Estimates for ideal, clean interfaces

crystal, functional, remark, work of separation [J/m²]
trigonal MgBr₂(0001) on trigonal Ge₂Sb₂Te₅(0001), ML-r2SCAN+rVV10, -, 0.2
rhombohedral NiS(11-20) on hexagonal GaN(10-10), ML-r2SCAN+rVV10, this method failed a lab check: work of separation, 1
bcc W(111) on orthorhombic Ag₃Sn(100), ML-r2SCAN+rVV10, -, 3.1
orthorhombic CaAg(010) on tetragonal MgF₂(100), ML-r2SCAN+rVV10, this method failed a lab check: work of separation, 0.7